# Properties predicted by machine learning (not simulated directly)

When F8 Fe1 La2 (C2/m) is calculated with ML-r2SCAN+U+rVV10, the density of states effective mass for electrons is 21.7 m0.